Estimates, from a fitted model

Each compound, then its ML-estimated bulk modulus K [GPa]
Mn₄S₉Ta₂ (P-3c1) 62
Ba₂Cd₂Sb₂PO₁₂ 90
AlSeS₂ 21
FeMo(OH)₆ 55
BrCl₅ 6.7
Ag₁.₉₉Li₀.₀₁Te 60
Bi₂SrAl₂O₇ 70
Ta₁.₄Sb₂.₆ 120
Cu₀.₆Pt₀.₄O 150
Nb₂ZnSiO₈ 160
Na3CoC6N6 21
Co₃N (Pnma) 210
SrAl₂(GeO₄)₂ 79
LiOs(SiO₃)₂ 120
Ir₄Ge₅ 180
Ca₂Cu₂NiSe₂O₂ (I4/mmm) 69